La3AgGa2 in P4/mmm
functional: ML-r2SCAN meta-GGA
plasma frequency ω_p: 3.27 eV

Ca2Pd3Sn in P4/m
functional: ML-r2SCAN meta-GGA
plasma frequency ω_p: 3.65 eV

Mn3FeBi4Au in P2_1/c
functional: ML-r2SCAN meta-GGA
plasma frequency ω_p: 3.70 eV

ordered Mg1.5Zn0.5Ni in Fd-3m
functional: ML-r2SCAN meta-GGA
plasma frequency ω_p: 3.95 eV

Ba4Sr14V2GaAg3 in R3m
functional: ML-r2SCAN meta-GGA
plasma frequency ω_p: 1.09 eV

Al8ZnCu5 in Fd-3m
functional: ML-r2SCAN meta-GGA
plasma frequency ω_p: 4.57 eV

Sc7Ga2Te2 in Imm2
functional: ML-r2SCAN meta-GGA
plasma frequency ω_p: 1.62 eV

Hf4FeAl in P4/mcc
functional: ML-r2SCAN meta-GGA
plasma frequency ω_p: 2.29 eV

ReRh2Ir in Cmcm
functional: ML-r²SCAN, from the Fermi surface
⟨ω_p⟩: 5.08 eV

Pd5Bi2Ga in Pbam
functional: ML-r2SCAN meta-GGA
plasma frequency ω_p: 3.87 eV

CoPd6In in P4/mmm
functional: ML-r2SCAN meta-GGA
plasma frequency ω_p: 4.65 eV

Mg2Au3In in P4/mmm
functional: ML-r2SCAN meta-GGA
plasma frequency ω_p: 7.53 eV

AgIn6 in P4/mmm
functional: ML-r2SCAN meta-GGA
plasma frequency ω_p: 8.40 eV

BaNb14AlNi15Pt7 in Immm
functional: ML-r2SCAN meta-GGA
plasma frequency ω_p: 2.51 eV

Zr5CoGa2 in Pbam
functional: ML-r2SCAN meta-GGA
plasma frequency ω_p: 2.22 eV

Y6MnCu5 in P-1
functional: ML-r2SCAN meta-GGA
plasma frequency ω_p: 2.63 eV

Ti6RhIr in Cmmm
functional: ML-r2SCAN meta-GGA
plasma frequency ω_p: 3.29 eV

Sc3CAl in P6_3/mmc
functional: ML-r²SCAN+rVV10
plasma frequency ω_p: 1.35 eV

ordered Y4Ta2Si1.5Ge1.5B6 in P-3m1
functional: ML-r2SCAN meta-GGA
plasma frequency ω_p: 2.77 eV

Y5Ni2Ag in I4/mcm
functional: ML-r2SCAN meta-GGA
plasma frequency ω_p: 2.14 eV

Pt3Ga2GeSi3 in Pmmn
functional: ML-r2SCAN meta-GGA
plasma frequency ω_p: 5.37 eV

BaIrZnIn2 in P-3m1
functional: ML-r2SCAN meta-GGA
plasma frequency ω_p: 3.49 eV

Pd6AuAl in C2/m
functional: ML-r2SCAN meta-GGA
plasma frequency ω_p: 4.52 eV

AuInTiSe2O in Cmcm
functional: ML-r2SCAN meta-GGA
plasma frequency ω_p: 1.19 eV